Task: estimate the ML-r2SCAN and r2SCAN+rVV10 result for CaHCl (space group P4/nmm, No. 129).
Answer: static dielectric constant 8.7

Q: What does ML-r2SCAN give for SrCaIn2Bi2S8 (space group P4122, No. 91)?
A: The static dielectric constant is 22.1.

Task: estimate the ML-PBEsol+U result for YbRhF6 (space group R-3, No. 148).
Answer: static dielectric constant 6.50

Task: estimate the ML-r2SCAN result for InGa3N4 (space group Pmn21, No. 31).
Answer: static dielectric constant 10.8

Q: What does ML-r2SCAN give for Ag2WTe4 (space group I-42m, No. 121)?
A: The static dielectric constant is 10.7.

Q: What does ML-r2SCAN give for KLi7Zn4Se4S4 (space group P3m1, No. 156)?
A: The static dielectric constant is 9.6.

Task: estimate the ML-r2SCAN result for SrSmAgSe3 (space group P1, No. 1).
Answer: static dielectric constant 15.8

Task: estimate the ML-r2SCAN result for Li5Y2Cu3Si3S13 (space group P21, No. 4).
Answer: static dielectric constant 10.9

Q: What does ML-r2SCANh give for Y2(SeO3)2(SeO4) (space group P21/c, No. 14)?
A: The static dielectric constant is 8.6.

Q: What does ML-PBEsol+U give for Mn2Zr3O8 (space group P4332)?
A: The static dielectric constant is 15.5.

Task: estimate the ML-r2SCAN+U, with HSE06's ε∞ result for Sr9Ca3La4Fe8O30 (space group P1).
Answer: static dielectric constant 26.3

Q: What does ML-r2SCAN give for ScAlF6 (space group Fm-3m)?
A: The static dielectric constant is 5.74.

Task: estimate the ML-r2SCAN result for Li2CeCl6 (space group P42/mnm, No. 136).
Answer: static dielectric constant 10.2

Q: What does ML-r2SCAN give for Mg3Ta8VN17 (space group R-3)?
A: The static dielectric constant is 119.

Task: estimate the ML-r2SCAN result for Pr6Y2Fe6Bi2Se6O17 (space group P2).
Answer: static dielectric constant 31.4

Q: What does ML-r2SCAN+U and HSE06 give for CoI2 (space group Fm-3m, No. 225)?
A: The static dielectric constant is 9.2.

Task: estimate the ML-r2SCAN result for YMg2H7 (space group P41212, No. 92).
Answer: static dielectric constant 15.9

Task: estimate the ML-r2SCAN and r2SCAN+rVV10 result for Ba(H2AsO2)2 (space group Ccce, No. 68).
Answer: static dielectric constant 6.52

Q: What does ML-PBEsol+U give for Y3SnO2F9 (space group P21, No. 4)?
A: The static dielectric constant is 10.1.

Q: What does ML-r2SCAN+U and HSE06 give for ZnCrO(PO4) (space group C2/c, No. 15)?
A: The static dielectric constant is 11.8.

Task: estimate the ML-PBEsol+U result for SmOCl (space group P4/nmm, No. 129).
Answer: static dielectric constant 14.4

Task: estimate the ML-r2SCAN and HSE06 result for CaNd2IrO6 (space group P21/c).
Answer: static dielectric constant 17.3

Q: What does ML-B3LYP give for Sr9CaSnIrRh6O24 (space group R-3c, No. 167)?
A: The static dielectric constant is 16.9.

Q: What does ML-PBEsol give for C4H5AgN2 (space group P21/c)?
A: The static dielectric constant is 4.63.